Machine-learning estimates, not calculations

Calculations on the fcc nickel (100)/orthorhombic Pd3Te2 (110) interface with ML-predicted r²SCAN+rVV10 yield a work of separation of 3.01 J/m².

Calculations on the MAX-phase Ti2AlN (0001)/orthorhombic LaAsTe (001) interface with ML-predicted r²SCAN+rVV10 (remark: this method failed a lab check: work of separation) yield a work of separation of 2.33 J/m².

With ML-predicted r²SCAN+rVV10, we obtain for the cubic TmMg (100)/cubic SiGe (110) interface (remark: this method failed a lab check: work of separation) a work of separation of 3.15 J/m².

With ML-predicted r²SCAN+rVV10, we obtain for the hexagonal strontium (10-11)/tetragonal thulium oxyiodide (001) interface (remark: this method failed a lab check: work of separation) a work of separation of 0.77 J/m².

With ML-predicted r²SCAN+rVV10, we obtain for Pmn21 WTe2(001) on P63/mmc LiO(0001) (remark: this method failed a lab check: work of separation) a work of separation of 0.44 J/m².

With ML-predicted r²SCAN+rVV10, we obtain for Pca21 PtGeSe(010) on Ia-3 Mg3P2(100) a work of separation of 0.9 J/m².

With ML-predicted r²SCAN+rVV10, we obtain for Pbcn V2C(010) on Pm-3m MgAg(110) a work of separation of 2.66 J/m².

With ML-predicted r²SCAN+rVV10, we obtain for the bcc tantalum (110)/rhombohedral gallium borate (10-11) interface (remark: this method failed a lab check: work of separation) a work of separation of 2.37 J/m².

Calculations on I-42d ZnGeP2(101) on Amm2 KNbO3(010) with ML-predicted r²SCAN+rVV10 yield a work of separation of 0.72 J/m².

With ML-predicted r²SCAN+rVV10, we obtain for the PbFCl-type barium hydride chloride (001)/rhombohedral Ga3PO7 (11-20) interface a work of separation of 1.3 J/m².

With ML-predicted r²SCAN+rVV10, we obtain for the orthorhombic Ir3Si4 (100)/orthorhombic ZrPtGe (100) interface a work of separation of 4.09 J/m².

With ML-predicted r²SCAN+rVV10, we obtain for rhodium (111)/B-terminated molybdenum diboride (0001) (rhombohedral molybdenum diboride type) (remark: this method has passed no lab check, and failed one on pairs that react) a work of separation of 4.8 J/m².

Calculations on I4/mcm W5Si3(110) on Fm-3m K2PdCl6(110) with ML-predicted r²SCAN+rVV10 (remark: this method failed a lab check: work of separation) yield a work of separation of 1.62 J/m².

Calculations on zirconium (0001)/potassium chloride (110) (rock salt type) with ML-predicted r²SCAN+rVV10 (remark: this method failed a lab check: a work of adhesion's change between two substrates) yield a work of separation of 0.86 J/m².

Calculations on P4/mmm CuAu(101) on R-3m RbHoSe2(0001) with ML-predicted r²SCAN+rVV10 (remark: this method failed a lab check: work of separation) yield a work of separation of 0.34 J/m².

With ML-predicted r²SCAN+rVV10, we obtain for the cubic FeNi3 (111)/hexagonal titanium (0001) interface a work of separation of 5.38 J/m².

With ML-predicted r²SCAN+rVV10, we obtain for the tetragonal Ti4O5 (101)/cubic AuZn (100) interface a work of separation of 3.07 J/m².

With ML-predicted r²SCAN+rVV10, we obtain for Fm-3m K2Te(110) on Pnma SrZrO3(001) a work of separation of 0.72 J/m².

With ML-predicted r²SCAN+rVV10, we obtain for potassium (110)/La-terminated lanthanum oxyorthosilicate (010) (X1 oxyorthosilicate type) (remark: this method failed a lab check: a work of adhesion's change between two substrates) a work of separation of 0.42 J/m².

Calculations on P63/mmc K3P(0001) on Fd-3m MgAl2O4(111) with ML-predicted r²SCAN+rVV10 yield a work of separation of 2.08 J/m².

With ML-predicted r²SCAN+rVV10, we obtain for the cubic TmAu (110)/hexagonal zirconium (10-10) interface a work of separation of 2.75 J/m².

Calculations on the chalcopyrite silver gallium telluride (110)/rhombohedral thallium bismuth sulfide (10-14) interface with ML-predicted r²SCAN+rVV10 yield a work of separation of 0.52 J/m².

Calculations on the bcc potassium (110)/palmierite-type strontium orthovanadate (01-15) interface with ML-predicted r²SCAN+rVV10 (remark: this method failed a lab check: work of separation) yield a work of separation of 0.61 J/m².

With ML-predicted r²SCAN+rVV10, we obtain for I41/amd Sn(100) on P-31m BaSb2O6(11-20) (remark: this method failed a lab check: work of separation) a work of separation of 1.16 J/m².

With ML-predicted r²SCAN+rVV10, we obtain for the fcc copper (100)/cubic boron phosphide (110) interface (remark: this method failed a lab check: work of separation) a work of separation of 2.38 J/m².

Calculations on the cubic Ta3Al2C (110)/cubic rubidium hexachloroplumbate (110) interface with ML-predicted r²SCAN+rVV10 (remark: this method failed a lab check: work of separation) yield a work of separation of 1.99 J/m².

Calculations on the hexagonal iron monostannide (0001)/C15 NdMg2 (111) interface with ML-predicted r²SCAN+rVV10 yield a work of separation of 2.65 J/m².

Calculations on Cmcm Hf3AlN(001) on I4/mcm Ta5Si3(211) with ML-predicted r²SCAN+rVV10 yield a work of separation of 3.49 J/m².

Calculations on the C15 YPt2 (111)/fcc palladium (110) interface with ML-predicted r²SCAN+rVV10 yield a work of separation of 4.35 J/m².

With ML-predicted r²SCAN+rVV10, we obtain for the cation-ordered rock-salt lithium orthoniobate (110)/cubic silver bromide (110) interface a work of separation of 0.47 J/m².

With ML-predicted r²SCAN+rVV10, we obtain for Fm-3m Ag(110) on Pnma SnSe(100) (remark: this method failed a lab check: work of separation) a work of separation of 0.95 J/m².

Calculations on Ir(111) on CoSi(110) (FeSi structure) with ML-predicted r²SCAN+rVV10 (remark: this method has passed no lab check, and failed one on pairs that react) yield a work of separation of 4.06 J/m².